Estimates for ideal, clean interfaces

1. I41/amd Sn(100) on I-42m Cu2ZnGeS4(110): ML-estimated r2SCAN+rVV10 (remark: this method failed a lab check: work of separation) work of separation 0.63 J/m²
2. trigonal discandium carbide (0001) on top of rhombohedral copper aluminum oxide (11-20): ML-estimated r2SCAN+rVV10 (remark: this method failed a lab check: work of separation) work of separation 2.18 J/m²
3. CuPd(110)–monazite-type lanthanum phosphate (010) interface: ML-estimated r2SCAN+rVV10 (remark: this method failed a lab check: a work of adhesion's change between two substrates) work of separation 0.74 J/m²
4. ruthenium(0001)–anti-CdI2-type diniobium carbide (0001) interface: ML-estimated r2SCAN+rVV10 (remark: this method has passed no lab check, and failed one on pairs that react) work of separation 5.84 J/m²
5. trigonal SrZn2P2(0001) on top of rhombohedral gallium oxide (01-12): ML-estimated r2SCAN+rVV10 work of separation 1.17 J/m²
6. CsCl-type PrMg(111) on top of oP10-CrB4(001): ML-estimated r2SCAN+rVV10 work of separation 3.13 J/m²
7. full-Heusler Co2MnAl(100) on top of bcc cesium(100): ML-estimated r2SCAN+rVV10 work of separation 1.05 J/m²
8. face-centered cubic gold(100) on top of hexagonal CaIn2P2(0001): ML-estimated r2SCAN+rVV10 (remark: this method failed a lab check: work of separation) work of separation 2.37 J/m²
9. cubic iron(II,III) oxide (110) on top of hexagonal titanium diboride (10-11): ML-estimated r2SCAN+rVV10 work of separation 3.18 J/m²
10. rhombohedral PdCoO2(01-12) on top of tetragonal terbium oxytelluride (103): ML-estimated r2SCAN+rVV10 (remark: this method failed a lab check: work of separation) work of separation 1.52 J/m²
11. Cmcm ScGe(010) on P-43m Cu3NbSe4(110): ML-estimated r2SCAN+rVV10 (remark: this method failed a lab check: work of separation) work of separation 1.04 J/m²
12. tetragonal Hf2Ge(112) on top of rhombohedral indium monoselenide (0001): ML-estimated r2SCAN+rVV10 (remark: this method failed a lab check: work of separation) work of separation 1.66 J/m²
13. tetragonal tin(110) on top of B2 LiTl(100): ML-estimated r2SCAN+rVV10 work of separation 1.24 J/m²
14. cubic actinium dihydride (111) on top of face-centered cubic gold(110): ML-estimated r2SCAN+rVV10 work of separation 2.36 J/m²
15. I41/amd SrCu2O2(100) on Pnna BiTaO4(010): ML-estimated r2SCAN+rVV10 work of separation 1.09 J/m²
16. trigonal Hf2N2S(01-11) on top of tetragonal barium peroxide (110): ML-estimated r2SCAN+rVV10 work of separation 0.59 J/m²